Learned estimates of DFT results for known or invented materials

| compound | space group | method | G-modulus [GPa] |
|---|---|---|---|
| Hf2Au3In2 | R-3m | ML-r²SCAN | 35.5 |